4H-type SiC(10−10) covered by Cr(110) was studied in ML-r²SCAN+rVV10 (remark: this method failed a lab check), where its work of separation equals 3.77 J/m².
Within ML-r²SCAN+rVV10, rock salt-type TaN(001) covered by Rh(001) (remark: this method failed a lab check) is found to have a work of separation of 4.44 J/m².
Within ML-r²SCAN+rVV10, Zn(0001) on LaPO4(010) (monazite structure) (remark: this method failed a lab check) is found to have a work of separation of 0.43 J/m².
Within ML-r²SCAN+rVV10, YB-terminated YB₂(11−21) covered by Cu(111) (remark: this method failed a lab check) is found to have a work of separation of 2.90 J/m².
Co(0001) on NbB(010) (CrB structure) was studied in ML-r²SCAN+rVV10 (remark: this method failed a lab check), where its work of separation equals 4.45 J/m².
Fe(110) on TaSi2(11−21) (C40 structure) was studied in ML-r²SCAN+rVV10 (remark: this method failed a lab check), where its work of separation equals 4.23 J/m².
Within ML-r²SCAN+rVV10, Rh(111) on N-ended TaN(11−21) (ε-TaN structure) (remark: this method failed a lab check) is found to have a work of separation of 3.50 J/m².
Within ML-r²SCAN+rVV10, W₂C(101) covered by Tl(0001) (remark: this method failed a lab check) is found to have a work of separation of 1.88 J/m².
AgMg(110) on Li2O(111) (antifluorite structure) was studied in ML-r²SCAN+rVV10 (remark: this method failed a lab check), where its work of separation equals 0.44 J/m².
Within ML-r²SCAN+rVV10, Sr-terminated SrHfO₃(010) covered by Al(111) (remark: this method failed a lab check) is found to have a work of separation of 1.00 J/m².
Within ML-r²SCAN+rVV10, CuAu(101) on Li-ended LiAlO2(101) (γ-LiAlO2 structure) (remark: this method failed a lab check) is found to have a work of separation of 0.64 J/m².
Within ML-r²SCAN+rVV10, PbWO₄(101) covered by Cu₃Au(111) (remark: this method failed a lab check) is found to have a work of separation of 0.58 J/m².